Surrogate-model predictions (not first-principles results).

According to ML-r2SCAN+SOC, OSe2Sr3 (P-3m1, No. 164) has a linear-in-k valence-band spin-splitting parameter of 0.0000 eV Å.

According to ML-r2SCAN+SOC, Ba2Li3O6Pa (P2_12_12_1, No. 19) has a linear-in-k valence-band spin-splitting parameter of 0.1334 eV Å.

At the ML-r2SCAN+SOC level, Cs2LiBiCl6 (I-4) shows a linear-in-k valence-band spin-splitting parameter of 0.0702 eV Å.

At the ML-r2SCAN+SOC level, Lu2BiAs2PO12 (Cmcm) shows a linear-in-k valence-band spin-splitting parameter of 0.0000 eV Å.

According to ML-r2SCAN+SOC, F32H3K3Sb4Zn3 (P-1, No. 2) has a linear-in-k valence-band spin-splitting parameter of 0.0000 eV Å.

According to ML-r2SCAN+SOC, CsLa2NaS3Se (Cmcm, No. 63) has a linear-in-k valence-band spin-splitting parameter of 0.0000 eV Å.

According to ML-r2SCAN+SOC, B2F2MgO3 (P2_1, No. 4) has a linear-in-k valence-band spin-splitting parameter of 0.0644 eV Å.

According to ML-r2SCAN+SOC, Br13Cs2Cu3Ga3Se11 (Pc, No. 7) has a linear-in-k valence-band spin-splitting parameter of 0.1063 eV Å.

At the ML-r2SCAN+SOC level, C12H11N5O6Se (P-1) shows a linear-in-k valence-band spin-splitting parameter of 0.0000 eV Å.

At the ML-r2SCAN+SOC level, Ra3Y2O5Cl2 (I4/mmm) shows a linear-in-k valence-band spin-splitting parameter of 0.0000 eV Å.

According to ML-r2SCAN+SOC, Ag3As2Cs3 (R-3m, No. 166) has a linear-in-k valence-band spin-splitting parameter of 0.0000 eV Å.

At the ML-r2SCAN+SOC level, AsInO6Zn2 (C2/c, No. 15) shows a linear-in-k valence-band spin-splitting parameter of 0.0000 eV Å.